ML estimates for known or invented materials (not calculations).

formula; symmetry; system; theory; surface formation energy [J m-2]
Mn₃Ag₉Ge₁₆Ru₄; Pm; (101̄) surface; ML-r2SCAN; 0.93
CaAcReO6; P312; (0001) surface; ML-r2SCAN; 0.80
Sr₆Ce₄Ti₅O₂₄; Cm; (021) surface; ML-r2SCAN; 1.11
CaIn₂Se₄; Fddd; (131) surface; ML-r²SCAN+rVV10; 0.49
Cr2Al; P-3m1; (01-11) surface; ML-r2SCAN; 2.18
Hf8Zr8SiN5; R-3m; (01-15) surface; ML-r2SCAN; 2.02
Zr₇SnW₇SO₃₂; P312; (0001) surface; ML-r2SCAN; 0.33
TlHgInCl₂; R3m; (011̄2) surface; ML-r²SCAN+rVV10; 0.24